Neural-network predictions for real and hypothetical materials (not first-principles results):

| compound | space group | method | refractive index at 589 nm |
|---|---|---|---|
| TaAlBa$_2$O$_6$ | R$\bar{3}$m | ML-r2SCAN shifted to the HSE06 gap + spin-orbit coupling | 2.04 |